{"compound": "Mo(110) on Sr-ended SrVO3(001) (cubic perovskite structure)", "method": "ML-r2SCAN+rVV10", "remark": "this method failed a lab check", "work of interfacial separation per unit area [J/m2]": 1.3}
{"compound": "VN(110) (rock salt structure) covered by AgMg(110)", "method": "ML-r2SCAN+rVV10", "remark": "this method failed a lab check", "work of interfacial separation per unit area [J/m2]": 2.3}